Surrogate-model predictions

HfO2 in Pca21, Co at an interstitial site with the C_O substitutional defect as its nearest neighbour
functional: surrogate HSE06
binding energy for all-neutral constituents: 3.04 eV